Surrogate-model predictions

When B₆P(101̄1) with a Ta₆S(101̄) overlayer is calculated with estimated r2SCAN+rVV10 (remark: this method failed a lab check: work of separation), the interface separation energy is 4.1 J m⁻².

We ran estimated r2SCAN+rVV10 on Zr₂InN(0001) with a LuRh₂(111) overlayer and found that its interface separation energy is 4.83 J m⁻².

We ran estimated r2SCAN+rVV10 on PbZrO₃(001) with a SrF₂(110) overlayer and found that its interface separation energy is 1.06 J m⁻².

We ran estimated r2SCAN+rVV10 on RbAlF₄(001) with a BaF₂(111) overlayer and found that its interface separation energy is 0.11 J m⁻².